# Machine-learning estimates for materials that may not exist (not calculations)

C12H11NO3S2 (#2) by ML-r2SCAN+rVV10 → ΔHf -0.15 eV atom⁻¹
Zr9Mg8Ge3O32 (#162) by ML-r2SCAN0 (remark: without LO-TO splitting) → highest-frequency Γ mode without LO–TO splitting 805 1/cm
interface of β-AlGaS3 with β-Al0.75In0.25GaO3, pseudomorphic on β-Al0.25Ga1.75O3(−201) by an ML model of a dielectric-dependent hybrid + spin-orbit coupling (remark: this method failed a lab check) → conduction band offset of the second layer with respect to the first layer 0.17 eV
(11-20)-oriented ordered K1.5Li0.5Te surface (#167) by ML-r2SCAN meta-GGA → ionization potential (IP) 3.49 eV
Nb7Ga (Im-3m), (321) surface by ML-r2SCAN meta-GGA → WF 3.89 eV
CuTi6ZrN8 (Fm-3m) by ML-r2SCAN meta-GGA → ΔHf -1.63 eV atom⁻¹
Cr4Cu3S12 (#204) by ML-r2SCAN meta-GGA → G-modulus 50 GPa
Fm-3m Mg2Ge(111) on P-3m1 MgCl2(0001) by ML-r2SCAN+rVV10 (remark: this method failed a lab check) → interfacial work of separation 0.21 J m-2
CoCr4AlSbS10 (#42) by ML-r2SCAN meta-GGA → B0 71 GPa
interface of MgS0.625Te0.375 with In0.25Al0.75As0.1875Sb0.8125, pseudomorphic on InAs(110) by ML-HSE06 + spin-orbit coupling (remark: this method failed a lab check) → conduction band offset of the second layer with respect to the first layer 0.21 eV
SnMgEr (#189), Mg–Sn antisite pair, charge: 0 by ML-r2SCAN meta-GGA → close anti-site pair energy 1.62 eV
VSiTe3 (#2) by ML-HSE06 hybrid DFT → estimated band gap 1.02 eV